# Machine-learning estimates for materials that may not exist (not simulated directly)

B solute in Al at 700 K was studied in ML-r²SCAN, where its ΔG_seg (bulk → GB) equals -0.78 eV.

Within ML-r²SCAN, C solute in Ni at 750 K is found to have a ΔG_seg (bulk → GB) of -0.80 eV.

Within ML-r²SCAN, Cd solute in Cu at 450 K is found to have a ΔG_seg (bulk → GB) of -0.52 eV.

Sn solute in Rh at 650 K was studied in ML-r²SCAN, where its ΔG_seg (bulk → GB) equals -0.54 eV.

Within ML-r²SCAN, Sn solute in Au at 750 K is found to have a ΔG_seg (bulk → GB) of -0.32 eV.

Within ML-r²SCAN, Ir in Ru at 400 K is found to have a ΔG_seg (bulk → GB) of -0.18 eV.

Within ML-r²SCAN, Hf in Ag at 550 K is found to have a ΔG_seg (bulk → GB) of -0.10 eV.

As in Ta at 650 K was studied in ML-r²SCAN, where its ΔG_seg (bulk → GB) equals -1.44 eV.

Within ML-r²SCAN, As solute in Pt at 600 K is found to have a ΔG_seg (bulk → GB) of -0.71 eV.

Ni solute in Ir at 550 K was studied in ML-r²SCAN, where its ΔG_seg (bulk → GB) equals -0.22 eV.

Within ML-r²SCAN, Ru solute in Au at 650 K is found to have a ΔG_seg (bulk → GB) of -0.10 eV.

Within ML-r²SCAN, Re solute in Ti at 600 K is found to have a ΔG_seg (bulk → GB) of -0.44 eV.

In solute in Al at 850 K was studied in ML-r²SCAN, where its ΔG_seg (bulk → GB) equals -0.49 eV.

Te solute in Ru at 500 K was studied in ML-r²SCAN, where its ΔG_seg (bulk → GB) equals -1.03 eV.

Within ML-r²SCAN, H dissolved in Co (hcp) at 450 K is found to have a ΔG_seg (bulk → GB) of -0.19 eV.

Pt dissolved in Co (hcp) at 400 K was studied in ML-r²SCAN, where its ΔG_seg (bulk → GB) equals -0.25 eV.

Within ML-r²SCAN, V solute in Rh at 750 K is found to have a ΔG_seg (bulk → GB) of -0.12 eV.

Rh solute in Cu at 450 K was studied in ML-r²SCAN, where its ΔG_seg (bulk → GB) equals -0.13 eV.

Within ML-r²SCAN, Tl solute in Al at 700 K is found to have a ΔG_seg (bulk → GB) of -0.75 eV.

Zr solute in Ru at 650 K was studied in ML-r²SCAN, where its ΔG_seg (bulk → GB) equals -0.63 eV.

Within ML-r²SCAN, C solute in W at 400 K is found to have a ΔG_seg (bulk → GB) of -2.82 eV.

Ti solute in Cu at 700 K was studied in ML-r²SCAN, where its ΔG_seg (bulk → GB) equals -0.43 eV.

Sc in Al at 900 K was studied in ML-r²SCAN, where its ΔG_seg (bulk → GB) equals -0.36 eV.

Within ML-r²SCAN, Pb solute in Rh at 400 K is found to have a ΔG_seg (bulk → GB) of -0.91 eV.